monoclinic HfSi3Sn10O19 (space group Cm, #8) / ML-DFT (r2SCAN) / infrared intensity IIR of the strongest IR-active phonon: 3237 km/mol
tetragonal HfTiO4 (hafnium titanate) (space group I41/a, #88) / ML-DFT (r2SCAN) / infrared intensity IIR of the strongest IR-active phonon: 3316 km/mol
rhombohedral CrF(FH) (space group R3, #146) / ML-r2SCAN+U+rVV10 and HSE06 / infrared intensity IIR of the strongest IR-active phonon: 1619 km/mol
TaMo2OF7 (space group P21) / ML-r2SCAN+U and HSE06 / infrared intensity IIR of the strongest IR-active phonon: 949 km/mol
orthorhombic Rb3Ti2Br9 (space group Cmc21, #36) / ML-r2SCAN+U and HSE06 / infrared intensity IIR of the strongest IR-active phonon: 434 km/mol
C11H12ClN3O (space group P-1) / ML-DFT (r2SCAN) / infrared intensity IIR of the strongest IR-active phonon: 1821 km/mol
monoclinic PtPO3F (space group P21/c, #14) / ML-r2SCAN+rVV10 and r2SCAN / infrared intensity IIR of the strongest IR-active phonon: 1435 km/mol
Cs2Mo5H8Se2N2O15 (space group Cm) / ML-r2SCAN+rVV10 and r2SCAN / infrared intensity IIR of the strongest IR-active phonon: 4456 km/mol
tetragonal EuTaO4 (europium orthotantalate) (space group I41/amd, #141) / ML-r2SCAN and HSE06 / infrared intensity IIR of the strongest IR-active phonon: 2332 km/mol
triclinic BaGd8Zn6SeO20 (space group P-1, #2) / ML-r2SCAN and HSE06 / infrared intensity IIR of the strongest IR-active phonon: 2930 km/mol
monoclinic Zn2CaAl2As4 (space group C2/m, #12) / ML-r2SCAN+rVV10 and r2SCAN / infrared intensity IIR of the strongest IR-active phonon: 773 km/mol
monoclinic AgBaB3S6 (space group Cc, #9) / ML-DFT (r2SCAN) / infrared intensity IIR of the strongest IR-active phonon: 1228 km/mol
monoclinic TiPu3O8 (space group P2/c, #13) / ML-DFT (r2SCAN) / infrared intensity IIR of the strongest IR-active phonon: 2436 km/mol
monoclinic Sr2Sn2As3P (space group C2, #5) / ML-DFT (r2SCAN) / infrared intensity IIR of the strongest IR-active phonon: 467 km/mol
orthorhombic Zn3SiO4F2 (space group Pnma, #62) / ML-r2SCAN+U and HSE06 / infrared intensity IIR of the strongest IR-active phonon: 876 km/mol
monoclinic MnTcO4Cl (space group C2/m, #12) / ML-r2SCAN+U and HSE06 / infrared intensity IIR of the strongest IR-active phonon: 1258 km/mol